These calculated values have been blurred a little, so none is exact

Y2O3 [Ia-3], S(O) diffusing via V(O) in the 0 charge state, bixbyite by approximate r2SCAN (remark: At the highest saddle the closed shell isn't the lowest electronic state) => hopping barrier for long-range diffusion (in all three dimensions) 2.58 eV
bulk 2H-MoS2, Si interstitial, q = +2 by approximate HSE06 => migration barrier (within the (0 0 1) plane) 1.47 eV